These calculated values have been blurred a little, so none is exact

formula; case; functional; (+/−) level's depth below the conduction band minimum [eV]
hexagonal GaN; In dopant on a Ga site next to an interstitial H atom; approximate HSE06; 0.21